Estimates for ideal, clean interfaces

We ran ML-predicted r2SCAN+rVV10 on monoclinic ZnSiO3(100) on an orthorhombic Ag2SeO4(001) substrate and found that its work of separation is 0.99 J/m².
When P63/mmc LiO(10-10) on P21/c NdSe2(100) is calculated with ML-predicted r2SCAN+rVV10, the work of separation is 0.67 J/m².
When hexagonal Zr(10-10) on a monoclinic Pd5B2(100) substrate is calculated with ML-predicted r2SCAN+rVV10, the work of separation is 4.66 J/m².
When monoclinic Ga2O3(100) on a zinc-blende BeTe(110) substrate is calculated with ML-predicted r2SCAN+rVV10, the work of separation is 0.29 J/m².